Rough figures, taken from calculations and perturbed at random

| compound | symmetry | case | method | remark | result |
|---|---|---|---|---|---|
| o-hafnium(IV) oxide | Pca2₁, no. 29 | defect pair of Sc replacing Hf and La replacing Hf | approximate hybrid DFT (HSE06) | the host may rearrange around La_Hf–Sc_Hf(0) | pairing energy for neutral pair from neutral constituents (positive = bound) 1.09 eV |
| wurtzite gallium mononitride | P6₃mc, no. 186 | defect pair of Si replacing Ga and Si replacing Ga | approximate hybrid DFT (HSE06) | - | pairing energy for Fermi level at the valence band maximum (positive = bound) -0.24 eV |
| HfZrO4 | Pc | Al on Hf's site next to Si on Hf's site, an ordered alloy | approximate hybrid DFT (HSE06) | - | pairing energy for neutral pair from neutral constituents (positive = bound) 0.59 eV |
| sapphire (aluminum(III) oxide) | - | defect pair of Zn replacing Al and Ga replacing Al | approximate hybrid DFT (HSE06) | - | pairing energy for (Ga(Al)-Zn(Al))⁻¹ formed from Ga(Al)⁰ + Zn(Al)⁻¹ (positive = bound) 0.17 eV |
| diamond-cubic germanium | - | B–vacancy pair | approximate hybrid DFT (HSE06) | - | charge-state transition level (0/-1) referenced to the VBM 0.4 eV |
| C | Fd-3m | Be on C's site next to Si on C's site | approximate hybrid DFT (HSE06) | - | pairing energy for neutral pair from neutral constituents (positive = bound) 3.33 eV |
| monoclinic ZrO2 | P21/c | Sr on Zr's site next to interstitial H | approximate hybrid DFT (HSE06) | the host may rearrange around Sr_Zr–H_i(+1); the host may rearrange around Sr_Zr(0) | pairing energy for (Sr(Zr)-Hᵢ)⁺¹ formed from Sr(Zr)⁰ + Hᵢ⁺¹ (positive = bound) 0.1 eV |